crystal, functional, remark, formation energy [eV/atom]
amorphous S80La15Mg5 oxide, ML-r2SCAN, a learned potential made the glass, -2.3
amorphous As72Ta28 oxynitride with 34% N, ML-r2SCAN, a learned potential made the glass, -1.6
non-crystalline Si8As29Sb7Te6Se50, ML-r2SCAN+D3, a learned potential made the glass, -0.1
amorphous Al51Se49 oxynitride with 33% N, ML-r2SCAN, a learned potential made the glass, -1.8
amorphous Si11Te77S12, ML-r2SCAN+D3, a learned potential made the glass, 0.0
non-crystalline Ga20Ge18Si8Se54, ML-r2SCAN+D3, a learned potential made the glass, -0.4
non-crystalline Ge28Si15Te31Se26, ML-r2SCAN+D3, a learned potential made the glass, -0.1
non-crystalline Ge28Si16Sb9Te25Se22, ML-r2SCAN+D3, a learned potential made the glass, 0.0
non-crystalline Ga15As37S48, ML-r2SCAN+D3, a learned potential made the glass, -0.2
amorphous Si43Tm33La24 oxynitride with 8% N, ML-r2SCAN, a learned potential made the glass, -3.1
non-crystalline Si39As10Se51, ML-r2SCAN+D3, a learned potential made the glass, -0.3
non-crystalline 83.7SiO2·12.2La2O3·4.1Ta2O5, ML-r2SCAN, a learned potential made the glass, -3.1
non-crystalline Ge62Te38, ML-r2SCAN+D3, a learned potential made the glass, 0.1
non-crystalline Ge9As25Sb50Te16, ML-r2SCAN+D3, a learned potential made the glass, 0.0
non-crystalline Si9As15Se16S60, ML-r2SCAN+D3, a learned potential made the glass, -0.1
non-crystalline 56.1MgO·27.4Y2O3·16.6SiO2, ML-r2SCAN, a learned potential made the glass, -3.3
non-crystalline (SiO2)0.901(Y2O3)0.099, ML-r2SCAN, a learned potential made the glass, -3.1
amorphous Si80Y20 oxynitride with 27% N, ML-r2SCAN, a learned potential made the glass, -2.5
non-crystalline Si0.5Al0.46Ta0.04O1.09N0.467, ML-r2SCAN, a learned potential made the glass, -2.4
non-crystalline Al16Ge27Te31Se26, ML-r2SCAN+D3, a learned potential made the glass, -0.3
amorphous Al87Ti13 oxide, ML-r2SCAN, a learned potential made the glass, -3.1
amorphous Ge95Pr5 oxide, ML-r2SCAN, a learned potential made the glass, -2.2
amorphous Ge30As18Se52, ML-r2SCAN+D3, a learned potential made the glass, -0.1
non-crystalline Ge23Si7Sb10Te48Se12, ML-r2SCAN+D3, a learned potential made the glass, 0.0